Machine-learning estimates, not calculations

We ran ML-HSE06 on Sc replacing an Al atom beside Fe replacing an Al atom in alpha-Al2O3 and found that its binding energy (positive if they attract) (Fermi level at the conduction band's bottom) is 0.26 eV. When manganese substituting for gallium beside a Ge_Ga substitution in wurtzite GaN is calculated with ML-HSE06 (remark: shallow levels aren't counted), the +2/+1 ionization level above the VBM is 0.41 eV.